# Surrogate-model predictions for real and hypothetical materials

Q: What does ML-r²SCAN+rVV10 with HSE06 band edges give for InSe(0001) [P6$_{3}$/mmc]/ZnSiO$_{3}$(100) [C2/c]?
A: The valence band lineup (InSe measured from ZnSiO$_{3}$) is 1.2 eV.

Q: What does ML-r²SCAN+rVV10 with HSE06 band edges give for ZrO$_{2}$(111) [Fm$\bar{3}$m]/GeO$_{2}$(10$\bar{1}$0) [P3$_{1}$21]?
A: The valence band lineup (ZrO$_{2}$ measured from GeO$_{2}$) is 1.0 eV.